Machine-learning estimates, not calculations

Crystal	Theory	Remark	Work of separation [J/m²]
orthorhombic NiSb₂ (101) grown on cubic Si (110)	ML-predicted r2SCAN+rVV10	this method failed a lab check: work of separation	1.8
cubic PdGa (110) grown on orthorhombic LaYO₃ (001)	ML-predicted r2SCAN+rVV10	this method failed a lab check: work of separation	1.32
Fddd Sc2S3(001) on F-43m AgI(110)	ML-predicted r2SCAN+rVV10	-	0.52
hexagonal MoC (101̄0) grown on cubic Li₂S (111)	ML-predicted r2SCAN+rVV10	this method failed a lab check: work of separation	0.65
hexagonal NbGe₂ (101̄0) grown on tetragonal TiAl (110)	ML-predicted r2SCAN+rVV10	-	2.85
hexagonal Ti₅Si₃ (101̄0) grown on cubic TiW (110) [bcc (110)]	ML-predicted r2SCAN+rVV10	-	4.5
orthorhombic SrSn (010) grown on cubic BAs (110)	ML-predicted r2SCAN+rVV10	this method failed a lab check: work of separation	0.83
tetragonal AgLaOS (001) grown on cubic SrF₂ (111)	ML-predicted r2SCAN+rVV10	-	0.38
Pnma Pd3B(010) on Fm-3m KH(110)	ML-predicted r2SCAN+rVV10	this method failed a lab check: work of separation	1.47
cubic Si (100) grown on tetragonal HgCdTe₂ (100) [zincblende (110)]	ML-predicted r2SCAN+rVV10	-	1.32
tetragonal SrTiN₂ (001) grown on hexagonal CuScO₂ (112̄0)	ML-predicted r2SCAN+rVV10	-	1.71
cubic Nb (110) grown on tetragonal K₂HgO₂ (001)	ML-predicted r2SCAN+rVV10	this method failed a lab check: work of separation	0.46
Pbcn Rh2S3(100) on I-43m Ca4Al6O13(100)	ML-predicted r2SCAN+rVV10	-	0.78
cubic MgPd (111) grown on cubic NdCd (100)	ML-predicted r2SCAN+rVV10	-	2.8
C2/m As2Te3(100) on P63/mmc TlInS2(0001)	ML-predicted r2SCAN+rVV10	-	0.22
rhombohedral HgIn (011̄2) grown on orthorhombic InS (010)	ML-predicted r2SCAN+rVV10	this method failed a lab check: work of separation	0.68